We used a machine-learned model to estimate what the named method would give for every value below; these are not calculations or measurements. Some random noise has been added.

Within ML-predicted DFT-HSE06, the E_b (neutral pair from neutral constituents, positive = bound) for a complex of scandium at an interstitial site and ruthenium at an interstitial site (Sc_i–Ru_i) in zinc blende ZnS comes to about 2.6 eV.
ML-predicted DFT-HSE06 predicts the binding energy (neutral pair from neutral constituents, energy cost of separating the pair) for an aluminum interstitial neighboring a silver substitutional on boron (Al_i–Ag_B) in cubic AsB (F-43m) to be about 2.5 eV.
The binding energy (positive if they attract) (between neutral defects) that ML-predicted DFT-HSE06 assigns to the Ag-Nb pair (Ag$_\text{i}$–Nb$_\text{Si}$) in hafnium orthosilicate (I4$_{1}$/amd) is 0.2 eV.
Going by ML-predicted DFT-HSE06, the pair binding energy (neutral pair from neutral constituents, > 0 is attractive) for a defect pair of a vacant phosphorus site and lithium in an interstitial position in zinc blende GaP should be about 1.08 eV.
What does ML-predicted DFT-HSE06 give for the pair binding energy (> 0 is attractive) for neutral pair from neutral constituents of the W_i–In_Ge complex in tetragonal GeO2? about 4.4 eV.
Result for a nearest-neighbor H_{S}–Coᵢ pair in 2H-S₂W, ML-predicted DFT-HSE06 level, binding energy of the complex (positive means attraction) for neutral defects: 0.6 eV.
The ML-predicted DFT-HSE06 binding energy (positive if they attract) (between neutral defects) for Y on Si's site next to interstitial Cu in ZrSiO4 (I41/amd) is 6.2 eV.
Density functional theory with ML-predicted DFT-HSE06 puts the E_b (neutral defects, energy released on pairing) for P on O's site next to interstitial Pd in wurtzite ZnO (P63mc) at 1.9 eV.
With the ML-predicted DFT-HSE06 functional, the association energy for neutral pair from neutral constituents (positive if bound) for a substitutional cadmium impurity at the gallium site neighboring scandium at an interstitial site (Cd_Ga–Scᵢ) in beta-gallium(III) oxide (C2/m) works out to about 4.27 eV.
